Estimates for ideal, clean interfaces

When PtCoO2 (0001) on hexagonal MoTe2 (0001) is calculated with ML-predicted r²SCAN+rVV10 (remark: this method failed a lab check: work of separation), the interfacial work of separation is 2.3 J/m2.